{"compound": "Sr₂VO₄Cl", "space_group": "No. 57", "method": "ML-DFT-r2SCAN", "E_f [eV/atom]": -3.11}
{"compound": "Cs₃AlSb₂", "space_group": "No. 36", "method": "ML-r²SCAN+rVV10", "E_f [eV/atom]": -0.58}
{"compound": "NbMoBeC", "space_group": "P-421m", "method": "ML-DFT-r2SCAN", "E_f [eV/atom]": -0.32}
{"compound": "Pd₃MgAl₂", "space_group": "No. 123", "method": "ML-DFT-r2SCAN", "E_f [eV/atom]": -0.86}
{"compound": "VCr₃Mn₄", "space_group": "No. 47", "method": "ML-DFT-r2SCAN", "E_f [eV/atom]": -0.08}
{"compound": "SbB₂O₃F₃", "space_group": "No. 2", "method": "ML-DFT-r2SCAN", "E_f [eV/atom]": -2.51}
{"compound": "KZnPuTe₃", "space_group": "No. 63", "method": "ML-r²SCAN+rVV10", "E_f [eV/atom]": -1.16}
{"compound": "ScSiO₃", "space_group": "No. 3", "method": "ML-DFT-r2SCAN", "E_f [eV/atom]": -3.23}
{"compound": "Bi₂FePd₃N₈", "space_group": "No. 2", "method": "ML-r²SCAN+U", "E_f [eV/atom]": 0.16}
{"compound": "Ca₄PtAg₃", "space_group": "No. 166", "method": "ML-DFT-r2SCAN", "E_f [eV/atom]": -0.45}
{"compound": "Sc3AsSe3", "space_group": "I4132", "method": "ML-DFT-r2SCAN", "E_f [eV/atom]": -1.85}
{"compound": "Sc23MoTeSe23S24", "space_group": "P1", "method": "ML-DFT-r2SCAN", "E_f [eV/atom]": -1.65}